A fitted model's guesses for real and hypothetical materials:

[ML-r2SCAN+U and HSE06] BiH₂O₆P₂Tl [P6₃mc, No. 186]: low-frequency dielectric constant = 16.2